Estimates, from a fitted model

For each compound: ML-estimated band gap [eV]; ML-estimated atomic volume [Å^3]; ML-estimated thermal conductivity [W/(cm K)]; ML-estimated enthalpy of formation [eV atom⁻¹]; ML-estimated Debye temperature [K]
Al2SiAg2Se6 (space group Cc) = 2.68, 23.8, 0.00490, -0.71, 215
MnCd2As2Ru2O11 = 1.79, 12.61, 0.0321, -1.5, 355
BaZrS2.98O0.02 = 1.85, 24.5, 0.0147, -2.1, 291
Na0.93Cu2.07TeS4 = 1.56, 21.1, 0.0105, -0.41, 245
MgTl4ZnSn2Se8 = 1.41, 27.3, 0.00394, -0.59, 155
Ca0.96Ba0.04ZnSO = 3.94, 17.72, 0.0304, -2.1, 369
Ba2Zr(NBr)2 = 2.13, 24.1, 0.0151, -1.9, 233
Sm2Mo0.05W0.95O5 = 1.10, 13.85, 0.0279, -3.2, 387
Cu1.7Ag0.3HgI4 = 1.89, 33.1, 0.0067, -0.36, 114
Ni3Er2(PSe4)4 = 1.25, 23.4, 0.0257, -0.59, 193
Cs2LiYF6 = 10.36, 17.62, 0.0111, -3.6, 259
Fe0.03Cr1.97O3 = 2.97, 9.63, 0.131, -2.3, 701
Sb0.9Bi0.1OI = 2.01, 25.6, 0.0105, -0.9, 155
CaTi0.32Si1.68O5 = 4.48, 12.16, 0.0298, -3.3, 624
RbSnAgTe3 = 0.75, 34.8, 0.00361, -0.49, 131
AgPbO = 1.52, 19.48, 0.0096, -0.62, 152
Sr2AgInSe4 = 1.77, 27.1, 0.0073, -1.4, 210
Nd5Na3MgO10 = 4.86, 14.26, 0.0152, -3.2, 403
K2CoGe3Se8 = 1.84, 27.6, 0.0084, -0.64, 176
Sn0.97Mg0.03O2 = 3.89, 11.81, 0.64, -2.0, 551
Cd1.4Zn1.6O4 = 2.40, 12.56, 0.067, -1.3, 335
Y2Ba2S5 = 2.96, 27.6, 0.0142, -2.4, 277
BeSiP2 = 2.02, 16.54, 0.65, -0.50, 657
BaZrS0.39Se2.61 (space group Pnma) = 1.30, 27.4, 0.0091, -1.9, 232